Neither calculated nor measured, every value below is a machine-learned model's estimate of what the named method would find. Some random noise has been added.

The relaxed work of separation (cost per unit area of detaching the film, with the impurity on the more favourable face) that surrogate r²SCAN assigns to Al(111) on AlN(101̄0) with B at an areal density of 3.2 nm^-2 where the two meet (remark: not checked against measurements) is 2.0 J m-2.
Going by surrogate r²SCAN, the work of separation after relaxation for the TiAl(101)/polar orthorhombic hafnia-structured ZrO₂(210) interface after the addition of a sheet density of 1.3e15 N atoms per cm² (remark: not checked against measurements) should be 1.84 J m-2.
[surrogate r²SCAN+rVV10] The work of separation for the Na(110)/B-terminated MoB₂(0001) stack with S at an areal density of 5.7 nm^-2 between the layers (remark: this method has passed no lab check, and failed one on pairs that react) is 1.0 J m-2.
In this work, the interstitial trapping energy (energy before capture minus energy after, neutral charge states throughout) for one Ni atom in an interstitial position attached to a cluster of four Sb substituted next to a vacancy in diamond cubic silicon at the surrogate HSE level is about 1.3 eV.
